Surrogate-model predictions

ZnGeN2(010) covered by YB2(11-20)
functional: surrogate r2SCAN+rVV10
remark: this method failed a lab check: work of separation
work of separation: 2.37 J/m²

PdSi(101) covered by Ta2Te3(20-1)
functional: surrogate r2SCAN+rVV10
work of separation: 0.83 J/m²